Estimates from a network trained on simulations for materials that may not exist (not first-principles results):

non-crystalline TeBaTiOx (Te:Ba:Ti = 66:28:6) by ML-r²SCAN (remark: a learned potential made the glass) → static relative permittivity 16.5
LiZnAlAs2 in P-4m2, (113) surface by ML-r2SCAN+rVV10 → surface energy 0.80 J m-2
InP/Al0.1875Ga0.8125P0.875Sb0.125 interface on MgTe(001) by ML-HSE06 + spin-orbit coupling (remark: this method failed a lab check) → CBO (Al0.1875Ga0.8125P0.875Sb0.125 − InP) -0.04 eV
Y2Al8Ga3Cu4 in C2/m by ML-r2SCAN, quasi-harmonic to first order → mean linear thermal expansion coefficient at 300 K from r2SCAN 14.0 ppm/°C
MgAlVO4 in P3121, neutral V vacancy, V-rich by ML-r²SCAN → defect formation energy 4.60 eV
Zn4In2Ga6CoIr3 in P4/mmm by ML-r²SCAN → compression modulus 121 GPa
CoGaAl2 in P63/mmc by ML-r²SCAN → shear modulus μ 72 GPa
La2MnZnAs2O2 in P-4m2 by ML-r²SCAN → shear modulus μ 43.2 GPa
Ba2NpAg2O12 in C2221 by ML-r²SCAN → optical dielectric constant calculated with r2SCAN 5.48
amorphous SiO2/HfO2 with a mixed-oxide dipole layer (50% Ac, 50% Sn) by ML-r²SCAN (remark: a learned potential made the glass; this method failed a lab check; the HfO2 is largely crystalline) → ΔV_th -0.401 V
TaOClF2 in Pnma by ML-HSE06+D3 → heat of formation -2.85 eV per atom
KNbO3/CaHf0.5Ti0.5O3 on Ba0.5Ca0.5TiO3(001) by an ML model of a dielectric-dependent hybrid + spin-orbit coupling (remark: this method failed a lab check) → CBO (CaHf0.5Ti0.5O3 − KNbO3) 1.76 eV
Ba0.5Pb0.5Zr0.5Ti0.5O3/SrZrO3 on SrZr0.75Ti0.25O3(001) by an ML model of a dielectric-dependent hybrid + spin-orbit coupling (remark: this method failed a lab check) → VBO (Ba0.5Pb0.5Zr0.5Ti0.5O3 − SrZrO3) 1.04 eV
LaHg2GaO5 in C2/m by ML-r²SCAN → heat of formation -1.76 eV per atom
amorphous Ni55N19W20Ba6 by ML-r²SCAN (remark: a learned potential made the glass) → dens. 10.21 g cm⁻³
Au6BiAl2 in C2/c by ML-r²SCAN → unscreened plasma frequency 4.79 eV